Predictions of a model fitted to DFT

Task: estimate the ML-r²SCAN result for Sc$_3$Fe$_9$Si$_3$Ni$_4$ (Imm2).
Answer: bulk modulus 149 GPa

Q: What does ML-r2SCAN+rVV10 give for HfCdIn$_6$Hg$_2$Te$_7$Se$_3$ (P$\bar{1}$)?
A: The bulk modulus is 26 GPa.

Task: estimate the ML-r²SCAN result for Ba$_4$Ta$_2$O$_9$ (P$\bar{3}$c1).
Answer: bulk modulus 89 GPa

Q: What does ML-r2SCAN+rVV10 give for Ba$_3$Hf$_2$Sb$_2$ (C2/m)?
A: The bulk modulus is 32 GPa.

Q: What does ML-r2SCAN+U+rVV10 give for K4SrNi3Br12 (Pnma)?
A: The bulk modulus is 23 GPa.

Q: What does ML-r²SCAN give for Ti$_2$MoGa (Cmcm)?
A: The bulk modulus is 156 GPa.

Q: What does ML-r2SCAN+rVV10 give for CsInSe$_3$ (Cc)?
A: The bulk modulus is 16 GPa.

Task: estimate the ML-r²SCAN result for Ca$_2$Pt$_4$ZnSi$_3$ (P4mm).
Answer: bulk modulus 129 GPa

Task: estimate the ML-r2SCAN+rVV10 result for Ba$_6$As$_3$O (Cmc2$_1$).
Answer: bulk modulus 26 GPa

Q: What does ML-r²SCAN give for Ti$_6$Ir$_7$Zn$_{16}$ (Fm$\bar{3}$m)?
A: The bulk modulus is 159 GPa.

Q: What does ML-r²SCAN give for Gd$_5$Ge$_5$Pd$_6$Ru$_4$ (R3)?
A: The bulk modulus is 133 GPa.

Q: What does ML-r²SCAN give for MgAg$_2$In$_2$ (P4/mbm)?
A: The bulk modulus is 65 GPa.